These calculated values have been blurred a little, so none is exact

With approximate HSE06, we obtain for substitutional B on the Al site and Hf at a site normally held by Al side by side in wurtzite AlN a transition level above valence band (+2/+1) of -0.23 eV.

With approximate HSE06, we obtain for S on O's site next to a vacancy of Ga in beta-Ga2O3 [C2/m] (remark: S_O–v_Ga(+3) can rearrange into a lower defect; S_O–v_Ga can rearrange into a lower defect) a location of ε(+3/0) above the valence band edge of 2.28 eV.

With approximate HSE06, we obtain for the nearest-neighbour configuration of Ba on the Hf sublattice and N on the O sublattice in monoclinic HfO2 [P21/c] a location of ε(-1/-3) above the valence band edge of 2.45 eV.

Calculations on Sc on the Zr sublattice directly beside Nb at a site normally held by Zr in baddeleyite (ZrO2) with approximate HSE06 yield a thermodynamic charge transition level (0/-1) from the valence band of 3.88 eV.

Calculations on La occupying one Hf site and Y at a site normally held by Hf on neighbouring sites in HfZrO4 [Pc] (an ordered alloy) with approximate HSE06 (remark: the host may rearrange around La_Hf–Y_Hf(+1)) yield a (+1/0) level measured from the valence band maximum of 0.45 eV.

With approximate HSE06, we obtain for As at a N site next to a Li_Ga substitution in wurtzite GaN (remark: As_N–Li_Ga can rearrange into a lower defect) a -1/-2 level relative to the VBM of 2.31 eV.

Calculations on a single S atom replacing N paired with C substituting for N at nearest-neighbour distance in c-BN with approximate HSE06 yield an energy of the +1/0 transition above the valence band top of 1.12 eV.

With approximate HSE06, we obtain for Mg occupying one Si site next to the B-on-C substitution in 4H-SiC (remark: B_C–Mg_Si can rearrange into a lower defect) a transition level above valence band (-1/-2) of 1.92 eV.

With approximate HSE06, we obtain for F on the O sublattice next to one F atom in place of a host O atom in theta-Al2O3 a thermodynamic 0/-1 level above the valence band of 6.48 eV.

With approximate HSE06, we obtain for nitrogen in place of one oxygen atom in cubic Y2O3 [Ia-3] a ε(+4/+2) above the valence band maximum of 1.5 eV.

Calculations on the nearest-neighbour configuration of the Hf_In substitutional defect and a single Ga vacancy in InGaZnO4 [P2/m] (an ordered alloy) with approximate HSE06 (remark: Hf_In–v_Ga(+2) can rearrange into a lower defect; the host may rearrange around Hf_In–v_Ga(+2); the host may rearrange around Hf_In–v_Ga(+1); Hf_In–v_Ga can rearrange into a lower defect) yield a transition level above valence band (+2/+1) of 1.19 eV.

With approximate HSE06, we obtain for a complex of a S_Ge substitution and Si on the Ge site in germanium (remark: at or just beyond a band edge in HSE06) a (0/-1) level measured from the valence band maximum of 0.49 eV.

Calculations on a vacancy of C next to a vacancy of C in C [Fd-3m] with approximate HSE06 yield an energy of the -1/-2 transition above the valence band top of 3.2 eV.

Calculations on a nearest-neighbor pair of Sb replacing a Sn atom and substitutional Nb on the Sn sublattice in rutile SnO2 [P42/mnm] with approximate HSE06 (remark: at or just beyond a band edge in HSE06) yield a ε(+1/0) referenced to the valence band edge of 3.14 eV.